The following values are all machine-learning estimates of the named functional's results, rather than calculations or measurements. Some random noise has been added.

For the association energy (positive means attraction) for neutral defects of the Na–Mn complex (Na$_\text{Mg}$–Mn$_\text{Mg}$) in B1 magnesium oxide, surrogate DFT-HSE06 yields 5.2 eV.
With surrogate DFT-r2SCAN, the work of separation after relaxation for the In(101)/TiN(110) interface after the addition of a sheet density of 6.6e14 P atoms per cm² (remark: not checked against measurements) is 1.05 J/m^2.
Evaluating the pair binding energy (neutral charge states, negative if unbound) for ML MoS₂ with N on the S sublattice sitting right next to a single C atom replacing S with surrogate DFT-HSE06 gives 1.5 eV.
For interstitial platinum adjacent to carbon incorporated on the oxygen sublattice (Ptᵢ–C_O) in alpha-quartz SiO₂, we find the surrogate DFT-HSE06 binding energy (positive if they attract) (between neutral defects) to be about 5.9 eV.
For Pd replacing W next to Mn at an interstitial site (Pd$_\text{W}$–Mn$_\text{i}$) in 2H-tungsten diselenide (#194), the association energy (energy cost of separating the pair) for neutral pair from neutral constituents expected from surrogate DFT-HSE06 is 2.35 eV.
Question: For B on Ge's site next to Sn on Ge's site in zinc-blende SiGe (F-43m, an ordered alloy), what is the pair binding energy for neutral pair from neutral constituents (energy released on pairing) in surrogate DFT-HSE06? Answer: about 0.4 eV.
Question: For a cluster of one Sn and one In substituted next to a vacancy in diamond-cubic germanium, what is the total complex binding energy (summed formation energies of the neutral constituents minus that of the neutral cluster) in surrogate DFT-HSE06? Answer: about 1.8 eV.
Result for a W-vacancy complex (W_Si–V_Si) in silicon, surrogate DFT-HSE06 level, binding energy (positive if they attract) (between neutral defects): 2.27 eV.
With the surrogate DFT-HSE06 functional, the binding energy (positive if they attract) (between neutral defects) for H on N's site next to interstitial Ti in beta-Si3N4 (P63/m) works out to 2.48 eV.
For the pair binding energy for neutral defects (positive means attraction) of the complex formed by Pd at an interstitial site and a vanadium dopant on an In site in InP (indium phosphide), surrogate DFT-HSE06 yields 0.9 eV.
